Estimates, from a fitted model

Mo₀.₈Zr₀.₂B₂ is described by an ML-estimated Debye temperature of 797 K.
It is well established that the ML-estimated Debye temperature θ_D of Cd1 Ge4 Lu1 is 310 K.
Correction: the ML-estimated Debye characteristic temperature of cubic Fe2 O1 Zr4 (Fd3̄m) is 261 K.
Nominal ML-estimated Debye temperature θ_D of Cd2Ir2O7: 440 K
Meanwhile, the ML-estimated Debye temperature θ_D of Co2 Hg1 S4 is 221 K.
The material of interest, Ca3 In8 Pt4, has an ML-estimated Debye temperature Θ_D of 264 K.
pretty sure the ML-estimated Debye characteristic temperature of Ag1 Co2 Se2 is 231 K
Inset: TaIrS4; ML-estimated Debye temperature = 237 kelvin.